At the ML-RPBE level, TiWMoMn (001) in Amm2, #38 shows a RPBE-calculated adsorption energy E_ads for OH of -1.55 eV.